| compound | symmetry | theory | longitudinal sound speed [km/s] |
|---|---|---|---|
| LaTiCo2P2 | P-3m1, trigonal | ML-DFT (r2SCAN) | 6.17 |
| Ba2AuIn2 | C2/m, monoclinic | ML-DFT (r2SCAN) | 2.65 |
| La3Pd5Ge | Imma, orthorhombic | ML-DFT (r2SCAN) | 3.76 |
| Mn3Co4CuNi6 | Pmc2_1, orthorhombic | ML-DFT (r2SCAN) | 5.92 |
| K5NaFe5Br4Cl14 | C2/c, monoclinic | ML-r2SCAN+U+rVV10 | 3.28 |
| Sr2Ca3Ir5Sn | P-6m2, hexagonal | ML-DFT (r2SCAN) | 3.80 |
| Sc3Cd3NiIrPd | Cm, monoclinic | ML-DFT (r2SCAN) | 4.25 |
| Al6Ga4Ag5Au5Se20 | I-42m, tetragonal | ML-r2SCAN+rVV10 | 3.66 |
| SrAgPbF6 | C2/c, monoclinic | ML-DFT (r2SCAN) | 3.44 |
| Ba4Mn3S10 | Cmce | ML-r2SCAN+U | 4.26 |
| Zr4RuP2N | P-3m1, trigonal | ML-DFT (r2SCAN) | 6.53 |
| SrMg6Al2 | P4/mmm | ML-DFT (r2SCAN) | 5.81 |